Estimated by a model fitted to DFT

Within ML-r2SCAN+rVV10, cubic GeTe (100) covered by kesterite Cu2ZnGeTe4 (001) is found to have a work of separation (WoS) of 0.75 J/m^2.
Within ML-r2SCAN+rVV10, cubic TmMg (110) covered by hexagonal Be (0001) is found to have a work of separation (WoS) of 2.71 J/m^2.
Within ML-r2SCAN+rVV10, hexagonal TlInS2 (0001) covered by kagome CoSn (0001) (remark: this method failed a lab check: work of separation) is found to have a work of separation (WoS) of 0.83 J/m^2.
Within ML-r2SCAN+rVV10, a film of In (101) on V2C (110) (remark: this method has passed no lab check, and failed one on pairs that react) is found to have an interfacial cleavage energy of 2.62 J/m^2.
tetragonal ZrAl3 (001) covered by cubic HfN (100) was studied in ML-r2SCAN+rVV10, where its work of separation (WoS) equals 2.23 J/m^2.
Within ML-r2SCAN+rVV10, Pb(001) on GeO2(101) (rutile structure) (remark: this method failed a lab check: a work of adhesion's change between two substrates) is found to have an interfacial cleavage energy of 0.7 J/m^2.
Within ML-r2SCAN+rVV10, cubic Rb2S (111) covered by hexagonal ZnO (10-10) is found to have a work of separation (WoS) of 0.63 J/m^2.
Within ML-r2SCAN+rVV10, tetragonal CdSiAs2 (101) covered by tetragonal AgGaSe2 (101) is found to have a work of separation (WoS) of 0.78 J/m^2.
fcc Rh (110) covered by hexagonal PtSb (10-10) was studied in ML-r2SCAN+rVV10, where its work of separation (WoS) equals 2.97 J/m^2.
D03 Fe3Si (111) covered by cubic Pd3Sn (100) was studied in ML-r2SCAN+rVV10, where its work of separation (WoS) equals 3.68 J/m^2.
Im-3m Fe(100) on P63/mmc Os(0001) was studied in ML-r2SCAN+rVV10, where its work of separation (WoS) equals 5.03 J/m^2.
Within ML-r2SCAN+rVV10, trigonal Co2AlSi2 (11-20) covered by cubic LaNi2 (111) is found to have a work of separation (WoS) of 2.42 J/m^2.
Within ML-r2SCAN+rVV10, cubic CaTe (100) covered by bcc Nb (100) (remark: this method failed a lab check: work of separation) is found to have a work of separation (WoS) of 1.45 J/m^2.
hexagonal Re (10-10) covered by orthorhombic RuB2 (001) was studied in ML-r2SCAN+rVV10, where its work of separation (WoS) equals 6.34 J/m^2.
cubic Laves phase YPt2 (111) covered by hexagonal Ta2GaC (0001) was studied in ML-r2SCAN+rVV10, where its work of separation (WoS) equals 5.01 J/m^2.
Within ML-r2SCAN+rVV10, cubic LiCl (100) covered by cubic YZn (100) (remark: this method failed a lab check: work of separation) is found to have a work of separation (WoS) of 0.81 J/m^2.